Neural-network predictions for real and hypothetical materials.

formula, symmetry, theory, result
Al2InIrO8, Cmmm, ML-r2SCAN, absorption of a small sphere in water (700 to 1350 nm) 5.44 μm²/μm³
MgLa2, Pnnm, ML-r²SCAN+rVV10, hydrostatic bulk modulus 30 GPa